# Approximate values from a learned model for materials that may not exist

ML-DFT-HSE06 gives V_C in MgIn2C2 (P-3m1) (remark: further charges may be stable) a (1-/0) defect level above the top of the valence band of 1.00 eV.
ML-DFT-r2SCAN predicts that the Al2O3–Sc3Ru interface (remark: a learned potential made the glass; this method failed a lab check) has a metal gate effective work function of 3.41 eV.